Estimated by a model fitted to DFT

{"compound": "P6_3/mmc Er(10-10) deposited on Fd-3m YPt2(111)", "method": "surrogate r2SCAN+rVV10", "work of separation [J/m²]": 3.83}
{"compound": "P4/mmm CoPt(101) on Cmcm TiSi2(021)", "method": "surrogate r2SCAN+rVV10", "work of separation [J/m²]": 3.73}
{"compound": "P6_422 TaSi2(10-10) deposited on Fm-3m TaC(100)", "method": "surrogate r2SCAN+rVV10", "work of separation [J/m²]": 2.58}
{"compound": "R-3m Sr3V2O8(0001) deposited on P-6m2 GaSe(0001)", "method": "surrogate r2SCAN+rVV10", "work of separation [J/m²]": 0.3}
{"compound": "P3_121 BaZnO2(10-10) deposited on Fm-3m BaF2(110)", "method": "surrogate r2SCAN+rVV10", "work of separation [J/m²]": 1.01}
{"compound": "Im-3m Ta(110) on Im-3m Cr(110)", "method": "surrogate r2SCAN+rVV10", "work of separation [J/m²]": 4.32}
{"compound": "P-6m2 NbN(10-10) deposited on Fm-3m HfN(100)", "method": "surrogate r2SCAN+rVV10", "work of separation [J/m²]": 2.7}
{"compound": "P4/nmm SrHCl(001) deposited on R-3m Ba3Nb2O8(01-12)", "method": "surrogate r2SCAN+rVV10", "work of separation [J/m²]": 0.48}
{"compound": "Pm-3m Ti3AlN(100) deposited on P-4m2 AlInP2(100) [zincblende (110)]", "method": "surrogate r2SCAN+rVV10", "remark": "this method failed a lab check: work of separation", "work of separation [J/m²]": 1.81}
{"compound": "P42/mnm TaO2(110) on Fm-3m YPo(100)", "method": "surrogate r2SCAN+rVV10", "work of separation [J/m²]": 1.07}
{"compound": "Fd-3m ScNi2(111) on Fd-3m ZrMo2(111)", "method": "surrogate r2SCAN+rVV10", "work of separation [J/m²]": 4.84}
{"compound": "P2_12_12_1 Ag2GeO3(010) deposited on Pnma SnSe(100)", "method": "surrogate r2SCAN+rVV10", "work of separation [J/m²]": 0.83}